Machine-learning estimates for known or invented materials (not calculations).

When Al1 Ca2 Fe2 O7 Y1 (#46) is calculated with ML-r²SCAN+U shifted to the HSE06 gap, the real part of the complex refractive index at 589 nm is 2.00. We ran ML-r²SCAN on C3 Ir2 O3 Ta8 (#164) and found that its ε″ (interband, 1.25 eV) is 34.6. When a K (110)/rock salt-structured NbN (001) stack is calculated with ML-r²SCAN+rVV10 (remark: this method failed a lab check), the wetting angle θ is 0 degrees. When PaH6C4O4 (#11) is calculated with ML-r²SCAN + SOC, the valence-band spin-splitting coefficient α is 0.0000 eV Å.